| Crystal | Symmetry | Case | Method | Remark | Result |
|---|---|---|---|---|---|
| orthorhombic Li2V2Si2O9 | No. 60 | neutral oxygen-site vacancy, O-rich conditions | ML-r²SCAN+U | - | formation energy 3.91 eV |
| tetragonal CoPt5As | No. 123 | - | ML-DFT-r2SCAN | - | bulk modulus 221 GPa |
| interface between CdRh and a-HfO2 | - | - | ML-DFT-r2SCAN | a learned potential made the glass; this method failed a lab check | effective work function 4.01 eV |
| Cu3Al13 | Cmmm | Al and Cu on each other's sites, charge: 0 | ML-DFT-r2SCAN | - | energy to exchange two nearby atoms 0.46 eV |